Crystal	Space group	System	Method	Site-exchange energy for two neighboring atoms [eV]
Al4 O12 Pd3 Sc1	Im-3	Al–Pd exchange defect, charge: 0	ML-r²SCAN+U	1.1
BaSr2GaO4F	I4/mcm	Ba and Sr on each other's sites, charge: 0	ML-DFT-r2SCAN	0.9
C4 Hf1 Nb3	Pm-3m	Hf–Nb exchange defect, charge: 0	ML-DFT-r2SCAN	-0.2
La3Ag3Sn4	I-43d	Sn and Ag on each other's sites, charge: 0	ML-r²SCAN+rVV10	1.2
LaZn2	Fd-3m	Zn and La on each other's sites, charge: 0	ML-DFT-r2SCAN	1.9
Ba1 O6 Sr5	C2/m	Ba–Sr exchange defect, charge: 0	ML-DFT-r2SCAN	0.1
TlGeF5	C2/c	Ge and Tl on each other's sites, charge: 0	ML-DFT-r2SCAN	3.1
VSc7	P4/mmm	V and Sc on each other's sites, charge: 0	ML-DFT-r2SCAN	0.5
Mg6 Zn7	R-3m	Mg–Zn exchange defect, charge: 0	ML-DFT-r2SCAN	0.3
Rb1 Sn1 Te2	I4/mcm	Sn–Rb exchange defect, charge: 0	ML-DFT-r2SCAN	1.4
C8H10N2O3	Cc	H and N on each other's sites, charge: 0	ML-DFT-r2SCAN	0.8
Ga2 Yb1	Cmcm	Ga–Yb exchange defect, charge: 0	ML-r²SCAN+rVV10	2.9
Ba2 Fe1 N3 Sr1	P-3	Sr–N exchange defect, charge: 0	ML-DFT-r2SCAN	5.1
Fe1 Sb2 Zr6	P-62m	Fe–Sb exchange defect, charge: 0	ML-DFT-r2SCAN	1.4
Ho1 Pd2 Si2	I-4	Si–Pd exchange defect, charge: 0	ML-DFT-r2SCAN	1.6
Hf1 O24 Sr8 Ti7	I4mm	Hf–Ti exchange defect, charge: 0	ML-DFT-r2SCAN	-0.1
Ag1 Hf1 La1 O4	P4/nmm	Ag–La exchange defect, charge: 0	ML-DFT-r2SCAN	1.6
Cs1 Fe1 Mo2 O8	P-3	Cs–Fe exchange defect, charge: 0	ML-r²SCAN+rVV10	4.4
Ag2Sc4O7	P63/mmc	Sc and Ag on each other's sites, charge: 0	ML-DFT-r2SCAN	3.7
Al2 Cu1 O4	I4/mmm	Cu–Al exchange defect, charge: 0	ML-DFT-r2SCAN	1.0
Bi3 Sc1 Se6	R-3	Bi–Sc exchange defect, charge: 0	ML-r²SCAN+rVV10	0.3
Cd5 Se2 Te3	I-4m2	Cd–Te exchange defect, charge: 0	ML-DFT-r2SCAN	3.8
Al3 Pt1 Sn2 Y3	P-62m	Al–Sn exchange defect, charge: 0	ML-DFT-r2SCAN	0.6
H7C7N4O6	P21/c	N and C on each other's sites, charge: 0	ML-DFT-r2SCAN	0.7